Rough figures, taken from calculations and perturbed at random

polar orthorhombic HfO2 in Pca21, N_O-V_O pair by approximate HSE06 (remark: N_O–v_O(+6) may not be converged; N_O–v_O(+5) may not be converged; a level of N_O–v_O may be missing) → +6/+5 level relative to the VBM 0.64 eV
m-ZrO2, nearest-neighbor pair of a missing O atom and N at an O site by approximate HSE06 → location of ε(+1/0) above the valence band edge 4.13 eV
HfZrO4 in Pc, interstitial H atom as a nearest neighbour of the F_O substitutional defect, an ordered alloy by approximate HSE06 → E(0/-2) − E_VBM 5.27 eV